CaAg4Zn2 (I4/mmm) was studied in ML-r²SCAN, where its bulk modulus equals 80 GPa. orthorhombic MgFeAl$_{2}$ (Cmcm, No. 63) was studied in ML-r²SCAN, where its bulk modulus equals 78 GPa. Within ML-r²SCAN, MgHf4SnC2 (P-6m2) is found to have a bulk modulus of 124 GPa. triclinic C$_{8}$H$_{10}$N$_{4}$NiO$_{6}$Te$_{2}$ (P$\bar{1}$, No. 2) was studied in ML-r²SCAN+rVV10, where its bulk modulus equals 22.3 GPa. VZr8 (I4/mmm) was studied in ML-r²SCAN, where its bulk modulus equals 92 GPa. Within ML-r²SCAN, monoclinic Nb$_{5}$V$_{3}$Ga$_{4}$Fe$_{13}$Si$_{4}$ (C2/m, No. 12) is found to have a bulk modulus of 189 GPa. Within ML-r²SCAN, monoclinic Tm$_{5}$Pb$_{3}$Ge (C2/m, No. 12) is found to have a bulk modulus of 65 GPa. Within ML-r²SCAN, CoW23N48 (C2) is found to have a bulk modulus of 93 GPa. Within ML-r²SCAN, monoclinic Cu$_{2}$SiO$_{3}$(O$_{2}$) (P2/c, No. 13) is found to have a bulk modulus of 62 GPa. Within ML-r²SCAN, cubic Ca$_{2}$Sn (Fm$\bar{3}$m, No. 225) is found to have a bulk modulus of 32.7 GPa. triclinic Ge$_{4}$As$_{4}$O$_{11}$S (P1, No. 1) was studied in ML-r²SCAN+D4, where its bulk modulus equals 16.2 GPa. monoclinic Mg$_{21}$Zn$_{2}$Si$_{14}$Ni$_{3}$ (Pm, No. 6) was studied in ML-r²SCAN+rVV10, where its bulk modulus equals 71 GPa. monoclinic LiGaS$_{2}$ (C2/c, No. 15) was studied in ML-r²SCAN, where its bulk modulus equals 38.4 GPa. Within ML-r²SCAN+rVV10, trigonal LaCuTeSe (P3m1, No. 156) is found to have a bulk modulus of 57 GPa. Within ML-r²SCAN+rVV10, monoclinic BaTb$_{2}$ZnO$_{5}$ (Cm, No. 8) is found to have a bulk modulus of 140 GPa. Within ML-r²SCAN+rVV10, KCa28Ir7Au2 (Cmmm) is found to have a bulk modulus of 25.9 GPa.